Surrogate-model predictions for possibly hypothetical materials (not calculations):

When Zn2CdO3 in P1 is calculated with ML-r2SCANh, the static dielectric constant is 9.9.

When Bi₃Ru₆Au₃Se₁₁S₁₀ in P3, #143 is calculated with ML-r2SCAN and r2SCAN+rVV10, the static dielectric constant is 22.4.